compound; theory; remark; CBO (barrier for electrons) [eV]
gallium nitride with an a-Ti₂Ta₂O₉ overlayer; ML-r²SCAN with hybrid band edges; "a learned potential made the glass; this method failed a lab check"; 0.92
molybdenum disulfide monolayer with an a-Hf₀.₉Be₀.₁O₁.₉ overlayer; ML-r²SCAN with hybrid band edges; "a learned potential made the glass; this method failed a lab check"; 2.41
molybdenum disulfide monolayer with an a-Ge₀.₆Mg₀.₄O₀.₇₃N₀.₁₈ overlayer; ML-r²SCAN with hybrid band edges; "a learned potential made the glass; this method failed a lab check"; 1.48
tungsten disulfide monolayer with an a-Mg₀.₆Al₀.₄O₁.₂ overlayer; ML-r²SCAN with hybrid band edges; "a learned potential made the glass; this method failed a lab check"; 2.58
silicon with an a-Ba₀.₉Sc₀.₁O₁.₀₅ overlayer; ML-r²SCAN with hybrid band edges; "a learned potential made the glass; this method failed a lab check"; 0.85
4H-SiC with an a-Al₀.₇P₀.₃O₁.₈ overlayer; ML-r²SCAN with hybrid band edges; "a learned potential made the glass; this method failed a lab check"; 2.14
gallium nitride with an a-Be₀.₆Sr₀.₄O overlayer; ML-r²SCAN with hybrid band edges; "a learned potential made the glass; this method failed a lab check"; 1.82
gallium arsenide with an a-Zn₀.₈In₀.₂O₁.₁ overlayer; ML-r²SCAN with hybrid band edges; "a learned potential made the glass; this method failed a lab check"; -0.96
gallium nitride with an a-Nd₀.₈Sc₀.₂O₁.₅ overlayer; ML-r²SCAN with hybrid band edges; "a learned potential made the glass; this method failed a lab check; 4f levels left out"; 1.45
InAlAs₂ with an a-Sn₀.₈La₀.₂O₁.₉ overlayer; ML-r²SCAN with hybrid band edges; "a learned potential made the glass; this method failed a lab check"; -0.81
4H-SiC with an a-Zr₀.₈Mg₀.₂O₁.₈ overlayer; ML-r²SCAN with hybrid band edges; "a learned potential made the glass; this method failed a lab check"; 0.42
4H-SiC with an a-Al₀.₇P₀.₃O₀.₃₇N₀.₈₆ overlayer; ML-r²SCAN with hybrid band edges; "a learned potential made the glass; this method failed a lab check"; 1.11
amorphous Ti0.6Ga0.4O1.1N0.47 on 4H-SiC; ML-r²SCAN with hybrid band edges; "a learned potential made the glass; this method failed a lab check"; -0.54
amorphous Sr2La2O5 on 4H-SiC; ML-r²SCAN with hybrid band edges; "a learned potential made the glass; this method failed a lab check"; -0.38
SiGe₃ with an a-B₀.₇Ge₀.₃O₁.₆₅ overlayer; ML-r²SCAN with hybrid band edges; "a learned potential made the glass; this method failed a lab check"; 3.12
4H-SiC with an a-Al₀.₈Ti₀.₂O₁.₆ overlayer; ML-r²SCAN with hybrid band edges; "a learned potential made the glass; this method failed a lab check"; 0.50
amorphous Hf0.8Ti0.2O1.71N0.19 on 4H-SiC; ML-r²SCAN with hybrid band edges; "a learned potential made the glass; this method failed a lab check"; 0.15
tungsten disulfide monolayer with an a-Hf₀.₇Ta₀.₃O₁.₃₁N₀.₅₆ overlayer; ML-r²SCAN with hybrid band edges; "a learned potential made the glass; this method failed a lab check"; 0.98
Ga₂AsP with an a-HfO₁.₄₅N₀.₃₆ overlayer; ML-r²SCAN with hybrid band edges; "a learned potential made the glass; this method failed a lab check"; 1.23
tungsten diselenide monolayer with an a-Ta₀.₉Tb₀.₁O₂.₄ overlayer; ML-r²SCAN with hybrid band edges; "a learned potential made the glass; this method failed a lab check; 4f levels left out"; 0.40
amorphous Sr0.7Dy0.3O0.84N0.21 on Ge7Sn; ML-r²SCAN with hybrid band edges; "a learned potential made the glass; this method failed a lab check; 4f levels left out"; 1.69
amorphous Sc2O3 on GaAs; ML-r²SCAN with hybrid band edges; "a learned potential made the glass; this method failed a lab check"; 1.92
4H-SiC with an a-N₂O₅ overlayer; ML-r²SCAN with hybrid band edges; "a learned potential made the glass; this method failed a lab check"; 2.10
amorphous Al0.5Si0.5N1.17 on Ge7Sn; ML-r²SCAN with hybrid band edges; "a learned potential made the glass; this method failed a lab check"; 2.53
4H-SiC with an a-Sn₂Nb₂O₇ overlayer; ML-r²SCAN with hybrid band edges; "a learned potential made the glass; this method failed a lab check"; -0.52
gallium nitride with an a-AlYO₃ overlayer; ML-r²SCAN with hybrid band edges; "a learned potential made the glass; this method failed a lab check"; 1.90
molybdenum ditelluride monolayer with an a-La₀.₉Sc₀.₁O₁.₀₉N₀.₂₇ overlayer; ML-r²SCAN with hybrid band edges; "a learned potential made the glass; this method failed a lab check"; 2.34
amorphous Tl0.6Hf0.4Se1.7 on GaN; ML-r²SCAN with hybrid band edges; "a learned potential made the glass; this method failed a lab check"; 0.72
tungsten diselenide monolayer with an a-Hf₀.₅Sc₀.₅O₁.₂₇N₀.₃₂ overlayer; ML-r²SCAN with hybrid band edges; "a learned potential made the glass; this method failed a lab check"; 1.66
germanium with an a-ScLaO₃ overlayer; ML-r²SCAN with hybrid band edges, after melting in r²SCAN; this method failed a lab check; 2.79
molybdenum disulfide monolayer with an a-Er₀.₅Si₀.₅O₁.₂₇P₀.₃₂ overlayer; ML-r²SCAN with hybrid band edges; "a learned potential made the glass; this method failed a lab check; 4f levels left out"; 2.66
4H-SiC with an a-Ga₀.₈Sc₀.₂O₁.₀₉N₀.₂₇ overlayer; ML-r²SCAN with hybrid band edges; "a learned potential made the glass; this method failed a lab check"; -0.78